A fitted model's guesses for real and hypothetical materials (not simulated directly):

Formula, Theory, Interfacial energy γ [J/m²]
yttrium arsenide/AlGaN2(10-10), ML-r2SCAN meta-GGA, 1.6